Crystal	Space group	Case	Method	Remark	Result
a-Al<sub>0.66</sub>Si<sub>0.29</sub>Sr<sub>0.05</sub>O<sub>1.239</sub>N<sub>0.254</sub>	-	-	an ML model of a learned potential	-	density 2.92 g/cm³
amorphous Y53Ti25Sr22 oxide	-	-	ML-hybrid DFT (HSE06)	a learned potential made the glass	estimated gap with tail states 4.61 eV
ScSbSe3	P21/m	Mg on Sc's site	ML-r²SCAN+rVV10 with HSE06 band edges	further charges may be stable	transition level above valence band (0/-1) 0.02 eV
Ti7Sn9Pt7	P2	-	ML-DFT (r2SCAN)	-	plasma frequency 1.64 eV
ScNi<sub>9</sub>Zn<sub>2</sub>	No. 123	-	ML-DFT (r2SCAN)	-	plasma frequency 3.76 eV
ZnO (0001) contacted by WIr	-	-	ML-r²SCAN with HSE06 band edges	this method failed a lab check	electron barrier -0.19 eV
amorphous 62.8HfO<sub>2</sub>·12.8Sc<sub>2</sub>O<sub>3</sub>·20.9SiO<sub>2</sub>·3.5Ta<sub>2</sub>O<sub>5</sub>	-	-	ML-r²SCAN+rVV10	a learned potential made the glass	density 7.00 g/cm³
a-Ge<sub>31</sub>As<sub>20</sub>Te<sub>36</sub>Se<sub>13</sub>	-	-	ML-r²SCAN+D3	a learned potential made the glass	estimated gap without tail states 1.08 eV